Predictions of a model fitted to DFT for real and hypothetical materials (not calculations)

an ML model of a dielectric-dependent hybrid + SOC run on BaHf₀.₂₅Ti₀.₇₅O₃/SrZr₀.₂₅Sn₀.₇₅O₃ heterostructure (substrate: PbZr₀.₂₅Sn₀.₇₅O₃(001)) (remark: this method failed a lab check) finished: barrier height for electrons going from BaHf₀.₂₅Ti₀.₇₅O₃ to SrZr₀.₂₅Sn₀.₇₅O₃ = 1.16 eV
ML-r2SCAN+rVV10 run on TiV₅C₃ (C2/m) finished: predicted bandgap = 0.00 eV
ML-DFT (r2SCAN) run on Th5Sc4GaGe3 (Cm) finished: incompressibility = 74 GPa
ML-r2SCAN+U+rVV10 run on ScV₂O₆(100) surface (P1) finished: surface energy γ = 0.83 J m-2
ML-DFT (r2SCAN) run on Sc5TaV5N11 (C2/m) finished: plasma energy ħω_p (r2SCAN) = 1.74 eV
ML-hybrid DFT (HSE06) run on Mg₂Sn₂As₃N (C2), Li atom occupying a Mg lattice site (LiMg) (remark: further charges may be stable) finished: (-1/0) CTL above the VBM = 0.08 eV
ML-r2SCAN+rVV10 run on Au (111) on ScPO₄ (100) (zircon structure) (remark: this method failed a lab check) finished: work of separation = 0.50 J m-2
ML-DFT (r2SCAN) run on ZnPtSeO6 (P42nm) finished: effective mass of electrons = 0.43 mₑ